Machine-learning estimates, not calculations

## Y(0001) on LiTaO3(11−20)
ML-predicted r2SCAN+rVV10 results
remark: this method failed a lab check: a work of adhesion's change between two substrates
W_sep: 2.36 J m⁻²

## Fm-3m HfO2(110) on Fm-3m SnTe(110)
ML-predicted r2SCAN+rVV10 results
W_sep: 0.69 J m⁻²

## tetragonal InBi(001)/cubic Pd3Sn(100) interface
ML-predicted r2SCAN+rVV10 results
W_sep: 2.44 J m⁻²

## cubic Ca(111)/orthorhombic HfSi(001) interface
ML-predicted r2SCAN+rVV10 results
W_sep: 1.91 J m⁻²

## hexagonal YCu5(10-10)/cubic NaF(100) interface
ML-predicted r2SCAN+rVV10 results
remark: this method failed a lab check: work of separation
W_sep: 0.68 J m⁻²

## tetragonal Nb3B2(100)/cubic SrMg(110) interface
ML-predicted r2SCAN+rVV10 results
W_sep: 2.04 J m⁻²

## Fm-3m DyH2(110) on Cmcm MgTi2O5(001)
ML-predicted r2SCAN+rVV10 results
remark: this method failed a lab check: work of separation
W_sep: 1.77 J m⁻²

## tetragonal SnF4(001)/rhombohedral MoS2(0001) interface
ML-predicted r2SCAN+rVV10 results
W_sep: 0.19 J m⁻²